Surrogate-model predictions

{"compound": "hexagonal La(0001) grown on trigonal Tm₂O₂S(0001)", "method": "ML-predicted r2SCAN+rVV10", "remark": "this method failed a lab check: work of separation", "work of separation [J/m2]": 2.15}
{"compound": "P-3m1 SiTe2(0001) on Cccm SrGa2Te4(110)", "method": "ML-predicted r2SCAN+rVV10", "remark": "this method failed a lab check: work of separation", "work of separation [J/m2]": 0.39}
{"compound": "trigonal ZrTe₂(0001) grown on cubic MgAg(110)", "method": "ML-predicted r2SCAN+rVV10", "work of separation [J/m2]": 0.94}
{"compound": "In(101)/O-terminated delafossite-type PdCoO₂(0001) interface", "method": "ML-predicted r2SCAN+rVV10", "remark": "this method has passed no lab check, and failed one on pairs that react", "work of separation [J/m2]": 2.75}
{"compound": "hexagonal Ru(10-11) grown on cubic VIr₃(110)", "method": "ML-predicted r2SCAN+rVV10", "work of separation [J/m2]": 5.65}
{"compound": "Pm-3m HfRu(110) on Fm-3m BaSe(100)", "method": "ML-predicted r2SCAN+rVV10", "remark": "this method failed a lab check: work of separation", "work of separation [J/m2]": 1.35}
{"compound": "monoclinic Ni₅Ge₃(100) grown on cubic TaN(100)", "method": "ML-predicted r2SCAN+rVV10", "work of separation [J/m2]": 2.76}
{"compound": "tetragonal TaAs(101) grown on cubic V(110)", "method": "ML-predicted r2SCAN+rVV10", "work of separation [J/m2]": 4.18}
{"compound": "tetragonal YSi₂(001) grown on rhombohedral SrUO₄(01-12)", "method": "ML-predicted r2SCAN+rVV10", "remark": "this method failed a lab check: work of separation", "work of separation [J/m2]": 1.31}
{"compound": "orthorhombic AuSn₄(010) grown on cubic Nb(100)", "method": "ML-predicted r2SCAN+rVV10", "work of separation [J/m2]": 3.11}
{"compound": "cubic V₃Si(110) grown on tetragonal SnO₂(100)", "method": "ML-predicted r2SCAN+rVV10", "remark": "this method failed a lab check: work of separation", "work of separation [J/m2]": 4.74}
{"compound": "R32 Ni3S2(01-12) on Fm-3m SrF2(110)", "method": "ML-predicted r2SCAN+rVV10", "remark": "this method failed a lab check: work of separation", "work of separation [J/m2]": 0.69}
{"compound": "P4/mmm CuAu(001) on Im-3m Na(110)", "method": "ML-predicted r2SCAN+rVV10", "work of separation [J/m2]": 1.56}
{"compound": "P63/mcm Hf5Ge3(10-10) on Pm-3m SrTl(110)", "method": "ML-predicted r2SCAN+rVV10", "work of separation [J/m2]": 2.2}
{"compound": "cubic ZrIr₃(100) grown on hexagonal Ho(10-10)", "method": "ML-predicted r2SCAN+rVV10", "work of separation [J/m2]": 4.94}
{"compound": "tetragonal Pt₃Ge(112) grown on cubic NbIr₃(100)", "method": "ML-predicted r2SCAN+rVV10", "work of separation [J/m2]": 4.53}
{"compound": "cubic AuZn(110) grown on tetragonal TaRu(110)", "method": "ML-predicted r2SCAN+rVV10", "work of separation [J/m2]": 3.77}
{"compound": "orthorhombic W₂C(010) grown on orthorhombic Ca₂Si(001)", "method": "ML-predicted r2SCAN+rVV10", "remark": "this method failed a lab check: work of separation", "work of separation [J/m2]": 2.6}
{"compound": "orthorhombic YGe(010) grown on cubic CeO₂(111)", "method": "ML-predicted r2SCAN+rVV10", "remark": "this method failed a lab check: work of separation", "work of separation [J/m2]": 2.07}
{"compound": "tetragonal CdSnAs₂(101) grown on tetragonal AgGaTe₂(101)", "method": "ML-predicted r2SCAN+rVV10", "work of separation [J/m2]": 0.73}
{"compound": "hexagonal TiSe(10-10) grown on cubic LaPb₃(100)", "method": "ML-predicted r2SCAN+rVV10", "work of separation [J/m2]": 1.04}
{"compound": "cubic Ca₂Nb₂O₇(110) grown on monoclinic PbTi₃O₇(100)", "method": "ML-predicted r2SCAN+rVV10", "work of separation [J/m2]": 1.13}
{"compound": "P21/m ZrS3(001) on F-43m YNiBi(110)", "method": "ML-predicted r2SCAN+rVV10", "work of separation [J/m2]": 1.05}
{"compound": "R-3m RbYS2(0001) on Immm K2PtS2(011)", "method": "ML-predicted r2SCAN+rVV10", "work of separation [J/m2]": 0.42}
{"compound": "Fm-3m Pb(111) on P-3m1 TiSe2(0001)", "method": "ML-predicted r2SCAN+rVV10", "work of separation [J/m2]": 0.68}
{"compound": "orthorhombic ZrSi₂(001) grown on cubic Bi₂Ir₂O₇(100)", "method": "ML-predicted r2SCAN+rVV10", "work of separation [J/m2]": 2.54}
{"compound": "cubic HoRh(110) grown on cubic CdTe(110)", "method": "ML-predicted r2SCAN+rVV10", "remark": "this method failed a lab check: work of separation", "work of separation [J/m2]": 1.6}
{"compound": "orthorhombic TiGe₂(010) grown on cubic Si(111)", "method": "ML-predicted r2SCAN+rVV10", "remark": "this method failed a lab check: work of separation", "work of separation [J/m2]": 2.07}
{"compound": "cubic Mo(100) grown on cubic Bi₂Ir₂O₇(100)", "method": "ML-predicted r2SCAN+rVV10", "work of separation [J/m2]": 3.94}
{"compound": "hexagonal Cr₂AlC(0001) grown on trigonal SrMg₂As₂(10-11)", "method": "ML-predicted r2SCAN+rVV10", "remark": "this method failed a lab check: work of separation", "work of separation [J/m2]": 1.83}
{"compound": "cubic YMg(110) grown on monoclinic NdB₃O₆(10-1)", "method": "ML-predicted r2SCAN+rVV10", "remark": "this method failed a lab check: work of separation", "work of separation [J/m2]": 1.25}
{"compound": "rhombohedral NiS(02-21) grown on tetragonal CsAgO(110)", "method": "ML-predicted r2SCAN+rVV10", "remark": "this method failed a lab check: work of separation", "work of separation [J/m2]": 0.64}